These calculated values have been blurred a little, so none is exact

With approximate r2SCAN, we obtain for the B_Si-V_Si pair with charge -2 in SiC (space group P63mc) (4H, unpaired electrons: 3) a migration barrier (within the (0 0 1) plane) of 3.19 eV.
Calculations on the Si_Hf-Y_Hf complex in polar orthorhombic HfO2 with approximate HSE06 yield a binding energy of the pair in charge state -3 of -0.36 eV.
Calculations on the V_Al-V_O complex in α-Al2O3 with approximate HSE06 (remark: v_Al can rearrange into a lower defect) yield a complex binding energy for total charge -1 of 3.47 eV.
Calculations on the C_Ga substitutional defect immediately neighbouring one C atom in place of a host Ga atom in wurtzite GaN (space group P63mc) with approximate HSE06 yield a binding energy (positive if they attract) (between neutral defects) of 2.18 eV.
With approximate HSE06, we obtain for the As_Si-P_Si complex in silicon a binding energy associated with As_Si(+1) + P_Si(+1) + e⁻ → As_Si–P_Si(+1) of -0.13 eV.
With approximate HSE06, we obtain for a complex of a Be_B substitution and beryllium substituting for boron in bulk hexagonal BN an energy lowering upon pairing, Be_B(0) + Be_B(0) + h⁺ → Be_B–Be_B(+1) of 0.44 eV.
With approximate HSE06, we obtain for the B_Al-B_Al pair in wurtzite AlN (space group P63mc) (remark: some electrons of B_Al–B_Al(-2) may be the host's own) a position of the 0/-2 level above the VBM of 5.49 eV.
Calculations on an O vacancy in α-quartz SiO2 with approximate HSE06 (remark: at or just beyond a band edge in HSE06) yield a transition level above valence band (-1/-2) of 8.41 eV.
With approximate r2SCAN, we obtain for the Mg_Zr-V_Zr pair in charge state -6 in ZrO2 (space group P21/c) (monoclinic) (remark: The guest and the vacancy have formal charges of one sign, so they may repel, and be kept together only by the definition) a migration enthalpy (along [0 0 1]) of 1.33 eV.